NiGe4 (114) (P4/mmm, #123) by ML-r2SCAN+rVV10 -> electron work function 4.6 eV
LiIrTeO6 (P-31c), (0001) surface by ML-DFT-r2SCAN -> electron work function 6.5 eV
VRh2 (121) (Pnma, #62) by ML-DFT-r2SCAN -> electron work function 4.8 eV
ZrMgAl4 (10-10) (P63mc, #186) by ML-DFT-r2SCAN -> electron work function 3.9 eV
Sr2Pd (210) (P4/mmm, #123) by ML-DFT-PBEsol -> electron work function 2.6 eV
MgTaO (P4/nmm), (001) surface by ML-DFT-r2SCAN -> electron work function 2.2 eV
Ni6AlSi (P-6m2), (10-13) surface by ML-DFT-r2SCAN -> electron work function 4.7 eV
Ti2Pd2Cu3 (C2/m), (110) surface by ML-DFT-r2SCAN -> electron work function 4.3 eV